Estimates, from a fitted model

# ML-estimated energy gap [electron volts]
H3Ga4As3O15 4.85
La<sub>3</sub>InSe<sub>5.7</sub>O<sub>0.3</sub> 1.60
CsGe<sub>0.2</sub>Sn<sub>0.8</sub>AuS<sub>3</sub> 2.45
Na<sub>3</sub>AsS<sub>2</sub>O<sub>2</sub> 3.29
CsBi<sub>4</sub>Te<sub>5.94</sub>S<sub>0.06</sub> 0.19
Sr2Zr(SiO4)2 6.13
Mg<sub>0.98</sub>Mn<sub>0.02</sub>SO<sub>3</sub> (#14) 6.17
Gd4Ti(SO)4 1.11